Source of all values: a machine-learned model estimating the named method's output, not calculations or measurements. Some random noise has been added.

The estimated HSE06 number for the cumulative binding energy of the vacancy-dopant cluster B2SV in Si (Fd-3m) (remark: all defects neutral) is about 4.25 eV.
The estimated HSE06 number for the stepwise interstitial binding energy of Si (Fd-3m) containing the O_i defect attached to the Sb3V complex (remark: all defects neutral) is 1.7 eV.
The estimated HSE06 attachment energy (one extra neutral interstitial joining a neutral cluster, positive if bound) for Nb at an interstitial site held at a complex of one vacancy and one Ga on adjoining lattice sites in Ge (Fd-3m) is 2.9 eV.
With exchange and correlation described by estimated HSE06, the capture energy (drop in energy on adding one neutral interstitial to the neutral cluster) for a vacant site bordered by three N in substitutional positions in Ge (Fd-3m) after capturing one Pd atom in an interstitial position is about 1.4 eV.
